According to ML-DFT (r2SCAN), Ca3Co2V2 (Immm) has a ρλ along the most favorable axis of 16.5 ×10⁻¹⁶ Ω m².
At the ML-DFT (r2SCAN) level, Y5CTe5 (C2/m, #12) shows a ρλ along the most favorable axis of 33.4 ×10⁻¹⁶ Ω m².
At the ML-DFT (r2SCAN) level, ZnRuHf (P-62m, #189) shows a ρλ along the most favorable axis of 15.3 ×10⁻¹⁶ Ω m².
According to ML-DFT (r2SCAN), Au6Sn3Ga12USr2 (P-1, #2) has a ρλ along the most favorable axis of 18.9 ×10⁻¹⁶ Ω m².
According to ML-DFT (r2SCAN), In4Rh2Ca (P4_2/mnm, #136) has a ρλ along the most favorable axis of 13.4 ×10⁻¹⁶ Ω m².
At the ML-DFT (r2SCAN) level, CuIrRhBa (R3m, #160) shows a ρλ along the most favorable axis of 12.4 ×10⁻¹⁶ Ω m².
According to ML-r2SCAN+rVV10, BiAu2Sr2 (Immm, #71) has a ρλ along the most favorable axis of 13.7 ×10⁻¹⁶ Ω m².
At the ML-DFT (r2SCAN) level, ZnAg3Ca2 (Cm, #8) shows a ρλ along the most favorable axis of 12.4 ×10⁻¹⁶ Ω m².
According to ML-DFT (r2SCAN), Ni6Co2W (C2/m, #12) has a ρλ along the most favorable axis of 11.2 ×10⁻¹⁶ Ω m².
According to ML-DFT (r2SCAN), Os9Cu3Zn8Al4 (I4_1/amd, #141) has a ρλ along the most favorable axis of 17.0 ×10⁻¹⁶ Ω m².
At the ML-DFT (r2SCAN) level, Ag3Tb3Si8 (Immm, #71) shows a ρλ along the most favorable axis of 26.0 ×10⁻¹⁶ Ω m².
At the ML-DFT (r2SCAN) level, PdS (P6_3/mmc, #194) shows a ρλ along the most favorable axis of 11.1 ×10⁻¹⁶ Ω m².
At the ML-DFT (r2SCAN) level, Fe7Ti4Dy7Si15 (I4/mmm, #139) shows a ρλ along the most favorable axis of 30.3 ×10⁻¹⁶ Ω m².
According to ML-DFT (r2SCAN), PtMg (Cmcm, #63) has a ρλ along the most favorable axis of 9.6 ×10⁻¹⁶ Ω m².
According to ML-r2SCAN+rVV10, Ce4B4Br5 (C2/m, #12) has a ρλ along the most favorable axis of 60.1 ×10⁻¹⁶ Ω m².
According to ML-DFT (r2SCAN), CrHfB4 (Immm, #71) has a ρλ along the most favorable axis of 16.3 ×10⁻¹⁶ Ω m².
At the ML-r2SCAN+rVV10 level, SbWSe4 (P2/m, #10) shows a ρλ along the most favorable axis of 25.0 ×10⁻¹⁶ Ω m².
At the ML-DFT (r2SCAN) level, Ni9PrSi2 (I4_1/amd, #141) shows a ρλ along the most favorable axis of 14.2 ×10⁻¹⁶ Ω m².
According to ML-DFT (r2SCAN), GeIr5 (Cmmm) has a ρλ along the most favorable axis of 7.7 ×10⁻¹⁶ Ω m².
According to ML-DFT (r2SCAN), WPdY2Si4 (Amm2, #38) has a ρλ along the most favorable axis of 21.6 ×10⁻¹⁶ Ω m².
At the ML-DFT (r2SCAN) level, Al3Cu2NiIn3 (P-62m, #189) shows a ρλ along the most favorable axis of 9.8 ×10⁻¹⁶ Ω m².
According to ML-DFT (r2SCAN), SnMg2Ca8 (Immm, #71) has a ρλ along the most favorable axis of 26.1 ×10⁻¹⁶ Ω m².
At the ML-DFT (r2SCAN) level, Ga6CoSr2 (P-3m1, #164) shows a ρλ along the most favorable axis of 21.4 ×10⁻¹⁶ Ω m².
According to ML-DFT (r2SCAN), Ca4AgZn2 (I4/mmm) has a ρλ along the most favorable axis of 15.3 ×10⁻¹⁶ Ω m².